# Output of a DFT surrogate for materials that may not exist (not first-principles results)

1L PtSe2/NiSi2(111) interface; ML-r2SCAN+rVV10; unrelaxed work of adhesion: 0.72 J/m²
1L PdSe2/HfN(100) interface; ML-r2SCAN+rVV10; unrelaxed work of adhesion: 3.71 J/m²
monolayer WSe2 on NiSi2(111); ML-r2SCAN+rVV10; unrelaxed work of adhesion: 0.36 J/m²
1L ZrSe3/Zn(10-10) interface; ML-r2SCAN+rVV10; unrelaxed work of adhesion: 0.66 J/m²
1L GaSe/PtTe interface; ML-r2SCAN+rVV10; unrelaxed work of adhesion: 0.28 J/m²
1L ZrNCl/As(0001) interface; ML-r2SCAN+rVV10; unrelaxed work of adhesion: 0.22 J/m²
1L GaTe/VSe2 interface; ML-r2SCAN+rVV10; unrelaxed work of adhesion: 0.26 J/m²
1L SnO/IrO2(110) interface; ML-r2SCAN+rVV10; unrelaxed work of adhesion: 2.11 J/m²
1L PtSe2/WSi2(110) interface; ML-r2SCAN+rVV10; unrelaxed work of adhesion: 1.24 J/m²
1L SnS2/Ga(010) interface; ML-r2SCAN+rVV10; unrelaxed work of adhesion: 5.67 J/m²
1L SnS/Fe(110) interface; ML-r2SCAN+rVV10; unrelaxed work of adhesion: 3.09 J/m²
monolayer HfS2 on Hf(0001); ML-r2SCAN+rVV10; unrelaxed work of adhesion: 2.71 J/m²
monolayer α-In2Se3 (octahedral In down) on Zn(10-10); ML-r2SCAN+rVV10; unrelaxed work of adhesion: 0.52 J/m²
1L Bi2Te3/In(001) interface; ML-r2SCAN+rVV10; unrelaxed work of adhesion: 0.42 J/m²
1L Bi2Se3/Pb(111) interface; ML-r2SCAN+rVV10; unrelaxed work of adhesion: 0.45 J/m²
1L MoS2/Zr(10-10) interface; ML-r2SCAN+rVV10; unrelaxed work of adhesion: 3.11 J/m²
1L GaSe/Co(0001) interface; ML-r2SCAN+rVV10; unrelaxed work of adhesion: 0.81 J/m²
1L WSe2/RuO2(110) interface; ML-r2SCAN+rVV10; unrelaxed work of adhesion: 0.42 J/m²
monolayer α-In2Se3 (octahedral In down) on Rh(111); ML-r2SCAN+rVV10; unrelaxed work of adhesion: 1.82 J/m²
1L arsenene/Sc(0001) interface; ML-r2SCAN+rVV10; unrelaxed work of adhesion: 4.70 J/m²
1L PdSe2/Re(0001) interface; ML-r2SCAN+rVV10; unrelaxed work of adhesion: 4.02 J/m²
1L WSi2N4/Ni(111) interface; ML-r2SCAN+rVV10; unrelaxed work of adhesion: 0.51 J/m²
monolayer Bi2Se3 on Nb(100); ML-r2SCAN+rVV10; unrelaxed work of adhesion: 5.60 J/m²
monolayer GeS on NiAl(110); ML-r2SCAN+rVV10; unrelaxed work of adhesion: 1.31 J/m²
1L WSSe (S side down)/graphite interface; ML-r2SCAN+rVV10; unrelaxed work of adhesion: 0.33 J/m²
1L h-BN/AuAl2(111) interface; ML-r2SCAN+rVV10; unrelaxed work of adhesion: 0.30 J/m²
1L BiOBr/TaN(110) interface; ML-r2SCAN+rVV10; unrelaxed work of adhesion: 1.57 J/m²
1L ZrSe2/TiSe2 interface; ML-r2SCAN+rVV10; unrelaxed work of adhesion: 0.25 J/m²
monolayer PtS2 on Nb(100); ML-r2SCAN+rVV10; unrelaxed work of adhesion: 6.28 J/m²
1L HfS2/Mo(111) interface; ML-r2SCAN+rVV10; unrelaxed work of adhesion: 2.15 J/m²
1L BiOCl/TiSe2 interface; ML-r2SCAN+rVV10; unrelaxed work of adhesion: 0.22 J/m²
1L GeS/Pb(110) interface; ML-r2SCAN+rVV10; unrelaxed work of adhesion: 0.48 J/m²